Estimates, from a fitted model

Columns: ML-estimated band gap [eV]; ML-estimated isotropic shear modulus [GPa]
K1.96Rb0.04TiF6 = 5.83 16.7
La4InBiS9 = 1.81 28.4
Ga2NiS3Se = 1.37 24.2
Ta2Mn3S8 = 1.25 29.8
NaSnSb = 0.38 13.8
S0.84Si0.16 = 2.77 7.8
Nd0.02NiSbY0.98 [F-43m, cubic] = 0.17 55
SrLiN = 1.41 30.9
CdGeAs1.94P0.06 = 0.63 29.7
CaNaSb = 1.37 22.6
K1.98Li0.02PdH4 = 3.32 8.2
Sn0.88In0.12O2 = 3.85 91
LiIn(GeS3)2 = 3.03 17.0
Sc(AgSe)3 = 0.86 18.7
Na0.9Ag0.1NH2 = 3.43 11.8
Yb3GdCrP3O15 = 3.78 62